Neural-network predictions for possibly hypothetical materials

ML-HSE06 with spin-orbit coupling where it matters, averaged at 300 K, over all directions run on ordered In0.125Al0.875As (C2/c) finished: mean hole mass in HSE06 = 0.6 mₑ
ML-r2SCAN+U run on CsAlVO(PO4)2·H2O (P21/c) finished: hole mass = 19 m_e
ML-r2SCAN+rVV10 run on silver gold bromide (AgAuBr6) (C2/m) finished: hole mass = 1.1 m_e
ML-r2SCAN+rVV10 run on lanthanum yttrium selenide (LaYSe3) (Cmcm) finished: hole mass = 0.6 m_e
ML-r2SCAN+rVV10 run on SnH12C10N4 (P-1) finished: hole mass = 4 m_e
ML-r2SCAN+rVV10 run on AgPuF2Br8 (P-1) finished: hole mass = 2.2 m_e
ML-r²SCAN run on Yb6BiO6F9 (C2) finished: hole mass = 8 m_e
ML-r2SCAN+rVV10 run on CsYMgCl6 (P312) finished: hole mass = 8 m_e
ML-r2SCAN+rVV10 run on barium molybdenum oxide (Ba2MoO5) (Pnma) finished: hole mass = 5 m_e
ML-r2SCAN+rVV10 run on H14C4SeS3N12 (C2) finished: hole mass = 9 m_e
ML-HSE06 run on HfIn3Ni4IrO12 (P4/nmm) finished: hole mass = 3 m_e
ML-r²SCAN run on strontium niobium nitride (Sr2NbN3) (Cmce) finished: hole mass = 1.8 m_e